Estimates, from a fitted model

For each compound: ML-estimated band gap [eV]; ML-estimated atomic volume [Å³]; ML-estimated high-frequency relative permittivity; ML-estimated elastic modulus [GPa]; ML-estimated melting temperature [kelvin]
PrOBiSe2 [P4/nmm]: 0.72 24 17 74 1418
YTlSe₂: 1.5 28 7.7 60 1538
ZnAgTaS₄: 1.6 21 7.5 64 1262
Sr₉B₂C₄I₈: 1.8 30 4.7 37.0 1208
Zn3Tl2S2: 1.1 22 10 46.5 864
NaCl₀.₉₅I₀.₀₅: 7.8 23 2.4 33.1 1024
Ba0.4Sr1.6ZnWO6: 3.6 12.8 4.2 148 1873
Na₄HgTeS₂: 2.2 26 4.5 28.3 1040